Predictions of a model fitted to DFT for real and hypothetical materials (not first-principles results)

Mg$_2$OCN$_2$ (space group R$\bar{3}$m, #166), Zn$_\text{Mg}$ by ML-r²SCAN with HSE06 band edges (remark: further charges may be stable) -> transition level above valence band (+1/0) 0.5 eV
amorphous Ge$_{0.55}$Si$_{0.21}$P$_{0.24}$ by ML-r²SCAN with HSE06's shift (remark: a learned potential made the glass; this method failed a lab check) -> predicted Tauc gap 0.8 eV
LaLuO$_3$–BaSnO$_3$ heterointerface, pseudomorphic on LaLuO$_3$(001) by an ML model of a dielectric-dependent hybrid+SOC (remark: this method failed a lab check) -> electron barrier from the first layer into the second -4.0 eV
amorphous As41Si26S21Se12 by ML-r²SCAN+D3 (remark: a learned potential made the glass) -> formation energy -0.2 eV/atom